Within ML-r²SCAN, monoclinic Br$_{2}$HgO$_{2}$Sr$_{2}$ (C2/m, monoclinic) is found to have a static k value of 10.